Estimates, from a fitted model

For each compound: ML-estimated hardness H [gigapascals]; ML-estimated mean atomic volume [Å³]
La$_{0.49}$Y$_{0.51}$Cu$_2$ | 2.9 19.3
Ia$\bar{3}$d Sc$_5$Y$_3$O$_{12}$ | 12 12.5
Hf2OB | 17 12.8
SiSbAu | 5.1 23
Ti$_{0.26}$Hf$_{0.74}$C | 28 12.2
Se$_6$Si$_2$Tl | 1.1 27
Zr$_2$SBa | 3.8 25
Ti3SC | 9 13.4
PdCoCr | 2.5 13.0
P4/mbm Mn2.15Ir4.92Co0.08Si2 | 8 13.7
Pmmn MoGe$_3$ | 7.0 16.1
Cu2CdGe0.36Sn0.64Se4 | 2.2 24
In$_5$Y | 1.2 25
HfC$_2$ | 18 11.0
TiZr$_{0.25}$Hf$_{0.75}$InN | 4.5 15.4
In$_2$V$_3$H$_3$O$_9$ | 9 10.1
SiIAl$_2$ | 3.2 26
Ni0.23Pt0.77 | 1.7 14.2
FeRu$_2$Si | 8 12.7
TlN3Cl10 | 0.52 25
GdGa$_3$Cu$_{0.9}$Co$_{0.1}$ | 3.7 17.7